1. amorphous As78Ta22 oxide: an ML model of a learned potential mass density ρm 4.4 g cm⁻³
2. amorphous Al73La15Se12 oxide: an ML model of a learned potential mass density ρm 3.8 g cm⁻³
3. amorphous Ge27Sb25Te48: an ML model of a learned potential mass density ρm 5.8 g cm⁻³
4. Ge33Si18Te23Se26 glass: an ML model of a learned potential mass density ρm 4.4 g cm⁻³
5. Si16Sb27Te19Se38 glass: an ML model of a learned potential mass density ρm 4.5 g cm⁻³
6. amorphous Mg40Ge32Sc28 oxide: an ML model of a learned potential mass density ρm 3.6 g cm⁻³
7. 61.1SiO2·35.2SrO·3.6Ta2O5 glass: an ML model of a learned potential mass density ρm 3.5 g cm⁻³
8. Ge0.63Al0.32Ti0.05O1.018N0.548 glass: an ML model of a learned potential mass density ρm 3.7 g cm⁻³